# Values estimated by a neural network for real and hypothetical materials (not first-principles results)

Crystal & Symmetry & Case & Theory & Remark & Result \\
\hline
face-centered cubic Pd & - & isolated Cu solute atom & ML-r²SCAN & - & heat of solution from its element -0.19 eV \\
triclinic Br$_4$H$_{14}$O$_9$ & P-1, No. 2 & - & ML-r2SCAN+rVV10 & - & estimated band gap 2.54 eV \\
bilayer Th5As2Te4 & - & - & ML-r2SCAN+rVV10 & this method failed a lab check & work of separation 0.333 J/m² \\
MgAu on InAlAs2(001) & - & - & ML-r2SCAN with HSE06 band edges & this method failed a lab check & electron barrier 0.53 eV \\
amorphous Hf52Al27Mg21 oxide & - & - & ML-r²SCAN & a learned potential made the glass & static dielectric constant 15.0 \\
tetragonal Mn$_5$Rh$_5$Sb$_5$Sc$_3$Y$_2$ & P4/nmm, No. 129 & - & ML-r²SCAN & - & plasma frequency 1.90 eV \\
cubic Fe$_6$MgMoO$_{16}$Zn$_3$ & I-43m, No. 217 & Fe-on-Mg antisite defect & ML-HSE & further charges may be stable & transition level above valence band (+1/0) 2.51 eV \\
P63/mmc SrAgP(0001) on F-43m InAs(110) & - & - & ML-r2SCAN+rVV10 with HSE06 band edges & - & valence offset (film less substrate) 0.86 eV \\
CeAu2ScS4 & R32 & - & ML-r2SCANh & - & electronic permittivity 6.60 \\
orthorhombic AsBePSi & I2$_1$2$_1$2$_1$, No. 24 & S-for-P substitution & ML-r2SCAN with HSE06 band edges & further charges may be stable & transition level above valence band (0/-1) 1.75 eV \\
Li4TcH5 & I4/m & (101) surface & ML-r²SCAN & - & surface energy 0.57 J/m2 \\
In$_{0.3125}$Al$_{0.6875}$As$_{0.625}$P$_{0.375}$/Ga$_{0.625}$Al$_{0.375}$As on Ge(110) & - & - & ML-HSE06 + SOC & this method failed a lab check & electron barrier from the first layer into the second 0.21 eV \\
InP/Al$_{0.6875}$In$_{0.3125}$As on InAs(110) & - & - & ML-HSE06 + SOC & this method failed a lab check & hole barrier from the first layer into the second -0.17 eV \\
triclinic Ag$_2$AlAsS$_4$ & P1, No. 1 & - & ML-r²SCAN & - & hole mass 1.40 m_e \\
monoclinic As$_3$Cr$_2$O$_{11}$ & C2/c, No. 15 & neutral As vacancy, As-rich regime & ML-r2SCAN+U & - & defect formation energy 6.75 eV \\
orthorhombic AlC$_3$Ge$_2$Ta$_2$Ti$_8$ & Imm2, No. 44 & - & ML-r²SCAN & - & bulk modulus 169 GPa \\